These calculated values have been blurred a little, so none is exact.

For reference, the approximate HSE06 + spin-orbit coupling Ec(In0.3125Al0.6875N) - Ec(GaN) for the GaN/In0.3125Al0.6875N heterojunction, coherently strained to (10−10)-oriented GaN is about -0.1 eV.
The table lists the approximate dielectric-dependent hybrid + spin-orbit coupling Ec(Sr0.5Ca0.5Zr0.75Ti0.25O3) - Ec(CaHf0.75Sn0.25O3) for CaHf0.75Sn0.25O3/Sr0.5Ca0.5Zr0.75Ti0.25O3 on NdScO3(001) (remark: this method failed a lab check: barrier for electrons) as -1.65 eV.
Approximate dielectric-dependent hybrid + spin-orbit coupling predicts the Ec(BiScO3) - Ec(KTaO3) for the KTaO3/BiScO3 heterojunction, coherently strained to (001)-oriented BiScO3 (remark: this method failed a lab check: barrier for electrons) to be about 0.39 eV.
Next is the AlAs0.25Sb0.75/Al0.5625Ga0.4375Sb heterojunction, coherently strained to (001)-oriented GaSb, where approximate HSE06 + spin-orbit coupling puts the Ec(Al0.5625Ga0.4375Sb) - Ec(AlAs0.25Sb0.75) at 0.05 eV.
The table lists the approximate HSE06 + spin-orbit coupling Ec(Si0.15625Ge0.84375) - Ec(Si0.03125Ge0.96875) for the Si0.03125Ge0.96875/Si0.15625Ge0.84375 heterojunction, coherently strained to (001)-oriented Si0.03125Ge0.96875 as about -0.14 eV.
For the AlAs0.625P0.375/Al0.8125Ga0.1875As heterojunction, coherently strained to (001)-oriented GaAs, we find the approximate HSE06 + spin-orbit coupling Ec(Al0.8125Ga0.1875As) - Ec(AlAs0.625P0.375) to be 0.5 eV.
The Ec(Si0.6875Ge0.1875Sn0.125) - Ec(Si0.34375Ge0.65625) for Si0.34375Ge0.65625/Si0.6875Ge0.1875Sn0.125 on Ge(110), according to approximate HSE06 + spin-orbit coupling, is 0.04 eV.
Next is the In0.875Ga0.125As/InP heterojunction, coherently strained to (001)-oriented InP, where approximate HSE06 + spin-orbit coupling puts the Ec(InP) - Ec(In0.875Ga0.125As) at about 0.59 eV.
According to approximate HSE06 + spin-orbit coupling, the Ec(Al0.3125Ga0.6875Sb) - Ec(AlSb) for AlSb/Al0.3125Ga0.6875Sb on GaSb(001) equals -0.3 eV.
This section concerns the In0.3125Ga0.6875As/Al0.9375Ga0.0625As heterojunction, coherently strained to (001)-oriented GaAs, whose Ec(Al0.9375Ga0.0625As) - Ec(In0.3125Ga0.6875As) in approximate HSE06 + spin-orbit coupling is about 0.2 eV.
The short answer is that the approximate HSE06 + spin-orbit coupling Ec(AlAs) - Ec(In0.125Al0.875As) for In0.125Al0.875As/AlAs on AlAs(001) is 0.17 eV.
Method: approximate HSE06 + spin-orbit coupling; property: Ec(MgTe) - Ec(Cd0.8125Mg0.1875Te); structure: the Cd0.8125Mg0.1875Te/MgTe heterojunction, coherently strained to (001)-oriented CdTe; value: about 1.0 eV.
Entry for the Al0.5Ga0.5Sb/In0.125Al0.125Ga0.75Sb heterojunction, coherently strained to (001)-oriented InAs: approximate HSE06 + spin-orbit coupling Ec(In0.125Al0.125Ga0.75Sb) - Ec(Al0.5Ga0.5Sb) = -0.50 eV.
[approximate HSE06 + spin-orbit coupling] The Ec(Si0.28125Ge0.71875) - Ec(Ge) for the Ge/Si0.28125Ge0.71875 heterojunction, coherently strained to (001)-oriented Ge is about -0.14 eV.
For the Ec(CaHf0.25Ti0.75O3) - Ec(Y0.5Bi0.5ScO3) for the Y0.5Bi0.5ScO3/CaHf0.25Ti0.75O3 heterojunction, coherently strained to (001)-oriented NaTaO3 (remark: this method failed a lab check: barrier for electrons), the approximate dielectric-dependent hybrid + spin-orbit coupling value is about -1.5 eV.
The Ec(GaAs) - Ec(Al0.8125Ga0.1875As0.9375Sb0.0625) for the Al0.8125Ga0.1875As0.9375Sb0.0625/GaAs heterojunction, coherently strained to (001)-oriented GaAs, according to approximate HSE06 + spin-orbit coupling, is -0.25 eV.
The approximate HSE06 + spin-orbit coupling value of the Ec(InP) - Ec(InAs0.3125P0.6875) for the InAs0.3125P0.6875/InP heterojunction, coherently strained to (001)-oriented InAs0.3125P0.6875 is 0.26 eV.
We consider the GaAs/In0.3125Al0.6875As0.0625P0.9375 heterojunction, coherently strained to (001)-oriented GaAs, for which the approximate HSE06 + spin-orbit coupling Ec(In0.3125Al0.6875As0.0625P0.9375) - Ec(GaAs) is -0.1 eV.
